Properties predicted by machine learning for possibly hypothetical materials

| crystal | space group | case | theory | remark | result |
|---|---|---|---|---|---|
| BaSrCdAs2 | Cmc21 | - | ML-r2SCAN+rVV10 | - | shear modulus of elasticity 27 GPa |
| As4SeTb5 | Immm, orthorhombic | - | ML-r2SCAN meta-GGA | - | shear modulus of elasticity 58 GPa |
| Pt3Te4 on an AlN(0001) substrate | - | - | ML-r2SCAN with HSE06 band edges | this method failed a lab check | Schottky barrier height for electrons 2.0 eV |
| thallium silver niobium oxide TlAgNb2O6 | C2/c, monoclinic | - | ML-r2SCAN meta-GGA | without LO-TO splitting | highest-frequency Γ mode without LO–TO splitting 890 cm⁻¹ |
| Ti3C2Cl2/HfS2 monolayer junction | - | - | ML-r2SCAN+rVV10 with HSE06 band edges | this method failed a lab check | Schottky barrier height for electrons 0.2 eV |
| tetragonal AgAlS2(101)/monoclinic Sb2AsS2(20-1) interface | - | - | ML-r2SCAN+rVV10 with HSE06 band edges | - | valence band offset Ev(AgAlS2) − Ev(Sb2AsS2) -1.4 eV |
| a-As38Se51W11 | - | - | ML-r2SCAN meta-GGA | a learned potential made the glass | static k value 12 |
| MgSe5SrTe | P21212, orthorhombic | 300 K | ML-r2SCAN+rVV10 | - | κ_lat without phonon-isotope scattering 0.7 W m⁻¹ K⁻¹ |